- monoclinic Cs4O4Zr (P21/c), at 300 K: ML-DFT-r2SCAN phonon thermal conductivity of the isotopically pure crystal 0.5 W/(m K)
- tetragonal MgNb2Sn4 (I4/mmm): ML-DFT-PBEsol incompressibility 98 GPa
- hexagonal CrIn2Ni3 (20-21) surface (P63/mmc): ML-DFT-r2SCAN S adsorption energy (r2SCAN) -2.2 eV
- Co(0001) deposited on AlN(10−10) (wurtzite type): ML-r2SCAN+rVV10 with HSE06 band edges φBn 3.1 eV